Output of a DFT surrogate for possibly hypothetical materials (not simulated directly):

| Compound | Space group | System | Method | Remark | Result |
|---|---|---|---|---|---|
| amorphous Y2O3–GaN interface | - | - | ML-r2SCAN with hybrid band edges | a learned potential made the glass; this method failed a lab check | conduction band offset Ec(insulator) − Ec(semiconductor) 1.30 eV |
| SnS | Fm-3m | S and Sn on each other's sites, charge: 0 | ML-r2SCAN+rVV10 | - | antisite pair formation energy (nearby sites) 2.44 eV |